Estimates for ideal, clean interfaces

At the surrogate r2SCAN+rVV10 level, ZrTe(10-11) [P-6m2] on a Ca2Si(011) [Pnma] substrate (remark: this method failed a lab check: work of separation) shows a separation work of 1.4 J m-2.
According to surrogate r2SCAN+rVV10, Ru4Si3(010) [Pnma] on a Bi2SiO5(100) [Cmc21] substrate (remark: this method failed a lab check: work of separation) has a separation work of 2 J m-2.
According to surrogate r2SCAN+rVV10, Nb3B2(111) [P4/mbm] on a Ni2Si(101) [Pnma] substrate has a separation work of 4.5 J m-2.
At the surrogate r2SCAN+rVV10 level, CoSi(111) [P213] on a CuAl2(110) [I4/mcm] substrate shows a separation work of 3.5 J m-2.
According to surrogate r2SCAN+rVV10, AuSn4(010) [Ccce] on a Cd(10-11) [P63/mmc] substrate has a separation work of 1 J m-2.
According to surrogate r2SCAN+rVV10, WSi2(101) [I4/mmm] on a Pd4S(110) [P-421c] substrate has a separation work of 4 J m-2.
According to surrogate r2SCAN+rVV10, TaGe2(10-10) [P6222] on a La2SiO5(100) [P21/c] substrate (remark: this method failed a lab check: work of separation) has a separation work of 1.4 J m-2.
According to surrogate r2SCAN+rVV10, Pm-3m TiIr3(110) on F-43m GaAs(110) (remark: this method failed a lab check: work of separation) has a separation work of 3.3 J m-2.
At the surrogate r2SCAN+rVV10 level, Fm-3m Ca(111) on Pnma IrGe(001) shows a separation work of 2.6 J m-2.
At the surrogate r2SCAN+rVV10 level, YSi2(10-11) [P6/mmm] on a Nb3Si(100) [P42/n] substrate shows a separation work of 3.2 J m-2.
At the surrogate r2SCAN+rVV10 level, Hf5Ge3(10-10) [P63/mcm] on a Bi2Al4O9(010) [Pbam] substrate (remark: this method failed a lab check: work of separation) shows a separation work of 2.9 J m-2.
According to surrogate r2SCAN+rVV10, Hf5Si3(10-10) [P63/mcm] on a Si3Ge(110) [P-4m2] [diamond structure (100)] substrate (remark: this method failed a lab check: work of separation) has a separation work of 3.3 J m-2.
At the surrogate r2SCAN+rVV10 level, Hf2S(0001) [P63/mmc] on a Ni3Sn4(20-1) [C2/m] substrate shows a separation work of 3.4 J m-2.
According to surrogate r2SCAN+rVV10, MnPd(001) [P4/mmm] on a Pd13Te3(100) [Fd-3m] substrate has a separation work of 3.5 J m-2.
At the surrogate r2SCAN+rVV10 level, Nb3Sn(100) [Pm-3n] on a Nb(100) [Im-3m] substrate shows a separation work of 4.2 J m-2.
At the surrogate r2SCAN+rVV10 level, Pt2Si(100) [I4/mmm] on a La2TiO5(100) [Pnma] substrate (remark: this method failed a lab check: work of separation) shows a separation work of 1.7 J m-2.
At the surrogate r2SCAN+rVV10 level, Ba3In2O6(001) [I4/mmm] on an InBr(010) [Cmcm] substrate shows a separation work of 0.4 J m-2.
At the surrogate r2SCAN+rVV10 level, Pm-3m TmTl(110) on R-3m Bi2Te2S(0001) (remark: this method failed a lab check: work of separation) shows a separation work of 1.1 J m-2.
According to surrogate r2SCAN+rVV10, SrNb4O6(001) [P4/mmm] on a Pt2Si(101) [I4/mmm] substrate has a separation work of 1.8 J m-2.
According to surrogate r2SCAN+rVV10, PtGe(001) [Pnma] on a Sr2Ru3O10(10-1) [C2/m] substrate has a separation work of 2.1 J m-2.
According to surrogate r2SCAN+rVV10, Pm-3m Ni3Si(111) on Fd-3m Si(111) (remark: this method failed a lab check: work of separation) has a separation work of 3.3 J m-2.
According to surrogate r2SCAN+rVV10, CoB(110) [Pnma] on a TiSb2(110) [I4/mcm] substrate has a separation work of 2.8 J m-2.
According to surrogate r2SCAN+rVV10, InBi(001) [P4/nmm] on a NiSb(0001) [P63/mmc] substrate has a separation work of 2.1 J m-2.
At the surrogate r2SCAN+rVV10 level, W(110) on Zr-ended SrZrO3(010) (orthorhombic perovskite structure) (remark: this method failed a lab check: a work of adhesion's change between two substrates) shows an ideal work of separation (W_sep) of 1.9 J m-2.
According to surrogate r2SCAN+rVV10, Cr(110) [Im-3m] on a LiF(100) [Fm-3m] substrate (remark: this method failed a lab check: work of separation) has a separation work of 0.4 J m-2.
At the surrogate r2SCAN+rVV10 level, Na2S(111) [Fm-3m] on a BaBiO3(001) [C2/m] substrate shows a separation work of 0.7 J m-2.
At the surrogate r2SCAN+rVV10 level, C(0001) (graphite structure) with a Pb(001) overlayer (remark: this method failed its lab check) shows an ideal work of separation (W_sep) of 0.3 J m-2.
According to surrogate r2SCAN+rVV10, RbErS2(10-14) [R-3m] on a BaTiO3(210) [P4mm] substrate has a separation work of 1.4 J m-2.
According to surrogate r2SCAN+rVV10, WC(11-20) [P-6m2] on an Al(100) [Fm-3m] substrate has a separation work of 3.7 J m-2.
According to surrogate r2SCAN+rVV10, WSi2(001) [I4/mmm] on a CrB(111) [Cmcm] substrate has a separation work of 3.6 J m-2.
At the surrogate r2SCAN+rVV10 level, Ir3Si(001) [I4/mcm] on a PtCoO2(0001) [R-3m] substrate shows a separation work of 5.8 J m-2.
According to surrogate r2SCAN+rVV10, YSi2(11-20) [P6/mmm] on a Nb(110) [Im-3m] substrate has a separation work of 3.2 J m-2.